Rough figures, taken from calculations and perturbed at random

{"formula": "o-HfO2", "sg": "Pca2_1", "case": "Sc-Si pair (Sc_Hf–Si_Hf)", "xc": "approximate HSE", "remark": "the host may rearrange around Sc_Hf–Si_Hf(+1)", "binding energy Eb (energy released on pairing) for (Sc_Hf–Si_Hf)⁺¹ from Sc_Hf⁰ + Si_Hf⁺¹ [eV]": 0.11}
{"formula": "corundum (Al2O3)", "case": "La-Mg pair (La_Al–Mg_Al)", "xc": "approximate HSE", "binding energy Eb (energy released on pairing) for neutral defects [eV]": 1.24}